Approximate values from a learned model for known or invented materials

trigonal Ni2Hf3S6 in P31m was studied in ML-r²SCAN, where its max. energy harvesting FoM equals 1.11 GPa.
Within ML-r²SCAN, trigonal LaYS2(CN2) in P3m1 is found to have a max. energy harvesting FoM of 0.08 GPa.
Within ML-r²SCAN, monoclinic Li2GeTe3 in Cc is found to have a max. energy harvesting FoM of 0.18 GPa.
AgAlSnS4 in P4322 was studied in ML-r²SCAN, where its max. energy harvesting FoM equals 0.15 GPa.
rhombohedral NiMnFe2O6 in R3 was studied in ML-r²SCAN+U and HSE06, where its max. energy harvesting FoM equals 1.88 GPa.
Ag2SeO4 in I-42m was studied in ML-r²SCAN, where its max. energy harvesting FoM equals 1.45 GPa.
triclinic CdAs4P4 in P1 was studied in ML-r²SCAN, where its max. energy harvesting FoM equals 0.72 GPa.
Within ML-r²SCAN, triclinic Y3CrSnSe6S3 in P1 is found to have a max. energy harvesting FoM of 1.02 GPa.
orthorhombic CaZnTe2 in Pmc21 was studied in ML-r²SCAN+rVV10 and r²SCAN, where its max. energy harvesting FoM equals 5.71 GPa.
Within ML-r²SCAN+U and HSE06, rhombohedral Mg2UMoO6 in R3 is found to have a max. energy harvesting FoM of 4.14 GPa.
hexagonal SrTiSi3O9 in P-6c2 was studied in ML-r²SCAN, where its max. energy harvesting FoM equals 0.07 GPa.
Ba2Cu4W4Se3S15 in Pc was studied in ML-r²SCAN, where its max. energy harvesting FoM equals 0.33 GPa.
monoclinic CaBe3Hg3H2S8 in C2 was studied in ML-r²SCAN, where its max. energy harvesting FoM equals 1.26 GPa.
SmBSe3 in Pna21 was studied in ML-r²SCAN, where its max. energy harvesting FoM equals 0.67 GPa.
Within ML-r²SCAN+U and HSE06, monoclinic GeTe2O8 in Cm is found to have a max. energy harvesting FoM of 1.76 GPa.
KErSiS4 in P21212 was studied in ML-r²SCAN+rVV10 and r²SCAN, where its max. energy harvesting FoM equals 0.02 GPa.